KTl2Br3 (potassium thallium bromide) (space group Immm); ML-r2SCAN shifted to the HSE06 gap + SOC; estimated excess of the optical onset over the energy gap 0.034 eV
film of TiSi2(111) (Fddd) on AlGa3N4(010) (Cm) [wurtzite (11-20)]; ML-r2SCAN+rVV10; interface dipole 0.56 eV
intermetallic Rh5Pt (space group Cmmm); ML-DFT-r2SCAN; interband part of Im ε(ω) at a photon energy of 1 eV 55.9
Nd5As4O12Cl3 (space group P2/c); ML-DFT-r2SCAN; energy separation between the two highest valence bands 0.005 eV
Y2Co4RuGe3 (yttrium cobalt ruthenium germanide) (space group P-4m2); ML-DFT-r2SCAN; elastic constant C66 63.9 GPa
intermetallic Ta2V3In (space group R-3m); ML-DFT-r2SCAN; root-mean-square Fermi velocity 2.48 ×10⁵ m/s
RbInVF6 (space group P-31c); ML-r2SCAN+U+rVV10 shifted to the HSE06 gap; c-axis refractive index at 589 nm 1.43
Zr2CuP (zirconium copper phosphide) (space group Amm2); ML-DFT-r2SCAN; absorptive part ε_2 of the interband dielectric function averaged from 800 to 2500 nm 21.5